Crystal	Space group	Case	Method	Remark	Result
tetragonal Sr2GeAs4	#122	Ge_i, growth conditions giving the lowest defect formation energy	ML-r2SCAN with HSE06 band edges	further charges may be stable	formation energy with Fermi level in mid gap 1.85 eV
largely disordered Hf3Mo on a-Al2O3	-	-	ML-DFT-r2SCAN	a learned potential made the glass; this method failed a lab check	effective work function 3.61 eV